Properties predicted by machine learning (not simulated directly).

| Crystal | Method | Free energy of segregation to grain boundaries [eV] |
|---|---|---|
| Hg in the Ag matrix (T = 800 K) | ML-r2SCAN | -0.13 |
| W in Pd at 550 K | ML-r2SCAN | -0.16 |
| Re in the W matrix (T = 600 K) | ML-r2SCAN | -0.57 |
| Re in the Ti matrix (T = 600 K) | ML-r2SCAN | -0.44 |